Machine-learning estimates, not calculations

Task: estimate the ML-r²SCAN+rVV10 result for I4/mmm In(101) on P63/mmc Ru(0001).
Answer: interface separation energy 3 J m⁻²

Task: estimate the ML-r²SCAN+rVV10 result for R-3m RbPrSe2(10-14) on P213 FeSi(110).
Answer: interface separation energy 1.02 J m⁻²

Task: estimate the ML-r²SCAN+rVV10 result for Al5C3N(0001) (P63/mmc) with a BaNiO3(10-10) (P63/mmc) overlayer.
Answer: interface separation energy 0.83 J m⁻²

Q: What does ML-r²SCAN+rVV10 give for AcH2(110) (Fm-3m) with a Mo2C(010) (Pbcn) overlayer?
A: The interface separation energy is 1.95 J m⁻².

Task: estimate the ML-r²SCAN+rVV10 result for Cs2TeBr6(100) (Fm-3m) with a Bi2GeO5(100) (Cmc21) overlayer.
Answer: interface separation energy 0.28 J m⁻²

Task: estimate the ML-r²SCAN+rVV10 result for SnSe2(0001) (P-3m1) with a NbN(10-11) (P-6m2) overlayer (remark: this method failed a lab check: work of separation).
Answer: interface separation energy 2.77 J m⁻²

Task: estimate the ML-r²SCAN+rVV10 result for Cmcm ZrSi2(010) on P42/nmc ZrO2(101) (remark: this method failed a lab check: work of separation).
Answer: interface separation energy 1.62 J m⁻²

Task: estimate the ML-r²SCAN+rVV10 result for F-43m InSb(111)A on P63/mmc BaAgSb(0001).
Answer: interface separation energy 0.94 J m⁻²

Q: What does ML-r²SCAN+rVV10 give for NbO(100) (Pm-3m) with a TiRe(100) (Pm-3m) overlayer?
A: The interface separation energy is 7.01 J m⁻².

Q: What does ML-r²SCAN+rVV10 give for GeAsSe(001) (Pnna) with an Ar(100) (Fm-3m) overlayer?
A: The interface separation energy is 0.14 J m⁻².

Task: estimate the ML-r²SCAN+rVV10 result for GeO2(10-10) (P3121) with a SrCl2(111) (Fm-3m) overlayer.
Answer: interface separation energy 1.1 J m⁻²

Task: estimate the ML-r²SCAN+rVV10 result for I4/mcm Mo5Si3(101) on R-3c InBO3(10-11) (remark: this method failed a lab check: work of separation).
Answer: interface separation energy 2.18 J m⁻²

Task: estimate the ML-r²SCAN+rVV10 result for Fm-3m TaN(100) on Cmcm Nb2B3(111).
Answer: interface separation energy 3.36 J m⁻²

Q: What does ML-r²SCAN+rVV10 give for I41md TaP(001) on P63mc CdSe(11-20) (remark: this method failed a lab check: work of separation)?
A: The interface separation energy is 2.38 J m⁻².

Q: What does ML-r²SCAN+rVV10 give for Os(0001) (P63/mmc) with a ZrRu(100) (Pm-3m) overlayer?
A: The interface separation energy is 4.82 J m⁻².

Q: What does ML-r²SCAN+rVV10 give for BiVO4(110) (C2/c) with a SnO2(101) (P42/mnm) overlayer?
A: The interface separation energy is 1.16 J m⁻².

Task: estimate the ML-r²SCAN+rVV10 result for P63/mmc Os(0001) on Imma BaAg2(011).
Answer: interface separation energy 2.26 J m⁻²

Q: What does ML-r²SCAN+rVV10 give for Be(10-11) (P63/mmc) with an AuSn(0001) (P63/mmc) overlayer?
A: The interface separation energy is 2.63 J m⁻².

Q: What does ML-r²SCAN+rVV10 give for Nb(110) (Im-3m) with an YSi2(103) (I41/amd) overlayer?
A: The interface separation energy is 3.6 J m⁻².

Q: What does ML-r²SCAN+rVV10 give for AgMg(110) on CaCO3(10−14) (calcite structure) (remark: this method failed a lab check: a work of adhesion's change between two substrates)?
A: The work of interfacial separation per unit area is 0.73 J m⁻².

Task: estimate the ML-r²SCAN+rVV10 result for AlGa3N4(010) (Cm) [wurtzite (11-20)] with a MgTiO3(01-12) (R-3) overlayer.
Answer: interface separation energy 2.7 J m⁻²

Task: estimate the ML-r²SCAN+rVV10 result for MoN(10-11) (P63mc) with a TaRu(111) (P4/mmm) overlayer.
Answer: interface separation energy 4.05 J m⁻²

Task: estimate the ML-r²SCAN+rVV10 result for Nb3B2(110) (P4/mbm) with an YCu5(0001) (P6/mmm) overlayer.
Answer: interface separation energy 3.86 J m⁻²

Q: What does ML-r²SCAN+rVV10 give for P63/mmc Co(10-11) on I-42m Cu2CdSnTe4(101) (remark: this method failed a lab check: work of separation)?
A: The interface separation energy is 2.08 J m⁻².

Task: estimate the ML-r²SCAN+rVV10 result for ZrO2(101) (P42/nmc) with a NdNbO4(010) (C2/c) overlayer.
Answer: interface separation energy 1.55 J m⁻²

Q: What does ML-r²SCAN+rVV10 give for Mg(10-10) (P63/mmc) with a Nb3Ge(100) (Pm-3n) overlayer?
A: The interface separation energy is 2.47 J m⁻².

Task: estimate the ML-r²SCAN+rVV10 result for NiAl(110) on LiTaO3(11−20) (lithium niobate structure) (remark: this method failed a lab check: a work of adhesion's change between two substrates).
Answer: work of interfacial separation per unit area 0.95 J m⁻²

Task: estimate the ML-r²SCAN+rVV10 result for AgMg(110) on a B-terminated MoB2(0001) (rhombohedral MoB2 type) substrate (remark: this method has passed no lab check, and failed one on pairs that react).
Answer: work of interfacial separation per unit area 2.53 J m⁻²

Task: estimate the ML-r²SCAN+rVV10 result for P4/mmm TaRu(101) on Fm-3m Ir2P(100).
Answer: interface separation energy 5.88 J m⁻²

Q: What does ML-r²SCAN+rVV10 give for BaCu2Se2(001) (Pnma) with a BiAlO3(11-20) (R3c) overlayer?
A: The interface separation energy is 1.06 J m⁻².

Q: What does ML-r²SCAN+rVV10 give for Rh(001) on B-ended MgB2(10−14) (aluminium diboride structure) (remark: this method has passed no lab check, and failed one on pairs that react)?
A: The work of interfacial separation per unit area is 4.39 J m⁻².

Task: estimate the ML-r²SCAN+rVV10 result for Cu3Au(111) on a ScPO4(100) (zircon type) substrate (remark: this method failed a lab check: a work of adhesion's change between two substrates).
Answer: work of interfacial separation per unit area 0.57 J m⁻²